Values estimated by a neural network (not first-principles results)

We ran ML-r²SCAN with HSE06 band edges on a dysprosium-for-praseodymium substitution in NdPr3B12O24 (Cmme, No. 67) (remark: further charges may be stable; 4f levels left out) and found that its charge-state transition level (0/+) under the CBM is 6.04 eV.